Estimates for ideal, clean interfaces

I4/mcm Mo5Ge3(100) on Fm-3m Rb2O(100) by ML-predicted r2SCAN+rVV10 (remark: this method failed a lab check: work of separation) -> interfacial work of separation 1.54 J m⁻²
Ta2C(0001) (anti-CdI2 structure)/Zn(0001) interface by ML-predicted r2SCAN+rVV10 (remark: this method has passed no lab check, and failed one on pairs that react) -> interfacial work of separation 3.4 J m⁻²
P63mc Ru7B3(0001) on Fm-3m DyH2(111) by ML-predicted r2SCAN+rVV10 -> interfacial work of separation 3.49 J m⁻²
P21212 Pd7Se4(010) on Pm-3m YZn(100) by ML-predicted r2SCAN+rVV10 -> interfacial work of separation 3.82 J m⁻²
Fm-3m Au(100) on Fm-3m Rb2SnCl6(100) by ML-predicted r2SCAN+rVV10 (remark: this method failed a lab check: work of separation) -> interfacial work of separation 0.27 J m⁻²
F-43m GaP(110) on Ia-3 La2O3(110) by ML-predicted r2SCAN+rVV10 -> interfacial work of separation 1.45 J m⁻²
Immm Nb3B4(101) on P63/mmc AuSn(10-11) by ML-predicted r2SCAN+rVV10 -> interfacial work of separation 2.85 J m⁻²
B-ended AlB2(0001) (aluminium diboride structure)/TiN(001) interface by ML-predicted r2SCAN+rVV10 (remark: this method has passed no lab check, and failed one on pairs that react) -> interfacial work of separation 2.28 J m⁻²
Re(0001) on Pt-ended PtCoO2(0001) (delafossite structure) by ML-predicted r2SCAN+rVV10 (remark: this method has passed no lab check, and failed one on pairs that react) -> interfacial work of separation 6.42 J m⁻²
Im-3m Na(110) on P63/mmc K3Bi(10-10) by ML-predicted r2SCAN+rVV10 (remark: this method failed a lab check: work of separation) -> interfacial work of separation 0.25 J m⁻²
AlF3(10−10) (rhombohedral trifluoride structure)/Cu(001) interface by ML-predicted r2SCAN+rVV10 (remark: this method failed a lab check: a work of adhesion's change between two substrates) -> interfacial work of separation 0.26 J m⁻²
P63/mmc Hf(10-10) on P213 RhSi(100) by ML-predicted r2SCAN+rVV10 -> interfacial work of separation 3.97 J m⁻²
I4/mmm TiGa3(112) on Fd-3m LaRh2(110) by ML-predicted r2SCAN+rVV10 -> interfacial work of separation 3.2 J m⁻²
Fm-3m CoO(100) on F-43m AlAs(100) by ML-predicted r2SCAN+rVV10 -> interfacial work of separation 1.43 J m⁻²
P63/mmc Dy(10-11) on P-6m2 NbN(10-10) by ML-predicted r2SCAN+rVV10 -> interfacial work of separation 3.41 J m⁻²
P21/c As2S3(010) on Pnma LaYO3(100) by ML-predicted r2SCAN+rVV10 -> interfacial work of separation 0.6 J m⁻²
Fm-3m SrS(100) on C2/m Al2O3(100) by ML-predicted r2SCAN+rVV10 -> interfacial work of separation 0.45 J m⁻²
Fd-3m LiGa(110) on Im-3m Li(100) by ML-predicted r2SCAN+rVV10 -> interfacial work of separation 1.21 J m⁻²
P63/mmc AlTi4N3(0001) on R-3c Al2O3(0001) by ML-predicted r2SCAN+rVV10 (remark: this method failed a lab check: work of separation) -> interfacial work of separation 1.64 J m⁻²
I4/mmm Gd2BiO2(103) on R32 Ni3S2(01-12) by ML-predicted r2SCAN+rVV10 -> interfacial work of separation 1.74 J m⁻²
Pm-3n W(110) on Pm-3n V3Sn(110) by ML-predicted r2SCAN+rVV10 -> interfacial work of separation 6.7 J m⁻²
TiN(001) (rock salt structure)/Li(110) interface by ML-predicted r2SCAN+rVV10 (remark: this method has passed no lab check, and failed one on pairs that react) -> interfacial work of separation 1.48 J m⁻²
P63/mmc Ta2AlC(0001) on Fm-3m ScB12(111) by ML-predicted r2SCAN+rVV10 -> interfacial work of separation 8.12 J m⁻²
Fm-3m CaSe(100) on P-3m1 CaZn2As2(0001) by ML-predicted r2SCAN+rVV10 -> interfacial work of separation 0.58 J m⁻²